All values below are estimates from a machine-learned model of what the named method would give, not calculations or measurements. Some random noise has been added.

For the S_Ge substitutional defect in the first coordination shell of an extra Ru atom between lattice sites in germanium, the binding energy (drop in energy from two distant neutral defects to one neutral pair) expected from surrogate HSE06 is 1.8 eV.
For S substituting for Si placed at the Rh-on-Si(111) interface (remark: an idealized interface), the surrogate r2SCAN segregation energy (dopant energy at the best interface site minus that inside the semiconductor) is -2.33 eV.
The segregation energy (negative when the best interface site is more stable than a site inside the semiconductor) that surrogate r2SCAN assigns to Sb on a host lattice site at the interface of V3Si on SiGe(110) (remark: an idealized interface) is -0.6 eV.
For Ta(110) on baddeleyite-type HfO2(-111) with Cl at 9.2 atoms per nm² where the two meet (remark: this method failed a lab check: a work of adhesion's change between two substrates), the surrogate r2SCAN+rVV10 film-substrate work of separation (including relaxation, with the impurity remaining on the surface where it is more stable) is 0.5 J/m2.
